# Values estimated by a neural network for possibly hypothetical materials

Calculations on AgGaTeS (space group Cc, no. 9) with ML-DFT-r2SCAN yield an electron polaron binding energy of 7 meV.
With ML-DFT-r2SCAN, we obtain for BaAg2(PO4)2 (space group R-3, no. 148) an electron polaron binding energy of 156 meV.
Calculations on Sc2Si2S7 (space group P2_1/c, no. 14) with ML-r²SCAN+rVV10 and r²SCAN yield an electron polaron binding energy of 76 meV.
Calculations on Ac2LaAlCdS7 (space group Cc) with ML-DFT-r2SCAN yield an electron polaron binding energy of 73 meV.
With ML-r²SCAN+rVV10 and r²SCAN, we obtain for Ca3HgTe4 (space group Im-3m) an electron polaron binding energy of 15 meV.
With ML-r²SCAN+rVV10 and r²SCAN, we obtain for MgCl2 (space group Pnnm, no. 58) an electron polaron binding energy of 91 meV.
With ML-DFT-r2SCAN, we obtain for SrGdErSiN2O3 (space group C2/m, no. 12) an electron polaron binding energy of 184 meV.
With ML-r²SCAN+rVV10 and r²SCAN, we obtain for Ga2AlAsSe3 (space group Cm, no. 8) an electron polaron binding energy of 9 meV.
Calculations on Tl2BiSbTe4 (space group R-3m) with ML-r²SCAN+rVV10 and r²SCAN yield an electron polaron binding energy of 3 meV.
Calculations on GaMo4Te8 (space group F-43m, no. 216) with ML-DFT-r2SCAN yield an electron polaron binding energy of 4 meV.
With ML-r²SCAN+rVV10 and r²SCAN, we obtain for In2TeGe (space group P-3m1, no. 164) an electron polaron binding energy of 3 meV.
Calculations on In2TeO4 (space group I4/m, no. 87) with ML-r²SCAN+rVV10 and r²SCAN yield an electron polaron binding energy of 83 meV.
Calculations on NbRuAs (space group F-43m, no. 216) with ML-DFT-r2SCAN yield an electron polaron binding energy of 8 meV.
Calculations on LaGaSiS (space group R3m, no. 160) with ML-r²SCAN+rVV10 and r²SCAN yield an electron polaron binding energy of 15 meV.
Calculations on BaGa2SiS6 (space group P1, no. 1) with ML-DFT-r2SCAN yield an electron polaron binding energy of 55 meV.
With ML-DFT-r2SCAN, we obtain for Y(OH)3 (space group P63/m) an electron polaron binding energy of 197 meV.
Calculations on Sr2SeO (space group P3m1, no. 156) with ML-r²SCAN+rVV10 and r²SCAN yield an electron polaron binding energy of 67 meV.
With ML-DFT-r2SCAN, we obtain for Cd2Ti4O9F2 (space group P1, no. 1) an electron polaron binding energy of 331 meV.
Calculations on Na4Sr3Ge2N6 (space group C2/m) with ML-DFT-r2SCAN yield an electron polaron binding energy of 67 meV.
With ML-r²SCAN+rVV10 and r²SCAN, we obtain for Sn3BiBS6 (space group C2/c) an electron polaron binding energy of 33 meV.
Calculations on HoHS (space group F-43m, no. 216) with ML-DFT-r2SCAN yield an electron polaron binding energy of 43 meV.
Calculations on Nb2SiO7 (space group P2/c, no. 13) with ML-DFT-r2SCAN yield an electron polaron binding energy of 282 meV.
With ML-DFT-r2SCAN, we obtain for CaMg3SiN4 (space group I4_1/a, no. 88) an electron polaron binding energy of 84 meV.
Calculations on In4HfSe8 (space group R3m, no. 160) with ML-r²SCAN+rVV10 and r²SCAN yield an electron polaron binding energy of 10 meV.
Calculations on KLiN2H4S2O6 (space group P21) with ML-DFT-r2SCAN yield an electron polaron binding energy of 168 meV.
With ML-r²SCAN+rVV10 and r²SCAN, we obtain for RbTmZnSe3 (space group Cmcm, no. 63) an electron polaron binding energy of 44 meV.
With ML-DFT-r2SCAN, we obtain for Na2SiO3 (space group Cmc2_1, no. 36) an electron polaron binding energy of 167 meV.
With ML-DFT-r2SCAN, we obtain for Ba8Ta4SiO20 (space group P2_1/c, no. 14) an electron polaron binding energy of 244 meV.
Calculations on Ag2ZrO3 (space group P2_12_12_1, no. 19) with ML-DFT-r2SCAN yield an electron polaron binding energy of 80 meV.
With ML-DFT-r2SCAN, we obtain for ordered Zn0.5Cd0.5Te0.25Se0.5S0.25 (space group Cc, no. 9) an electron polaron binding energy of 10 meV.
Calculations on Ca2SnBi2AsO9 (space group P1, no. 1) with ML-DFT-r2SCAN yield an electron polaron binding energy of 187 meV.
Calculations on Sr3MgSi2O8 (space group C2/c, no. 15) with ML-r²SCAN+rVV10 and r²SCAN yield an electron polaron binding energy of 154 meV.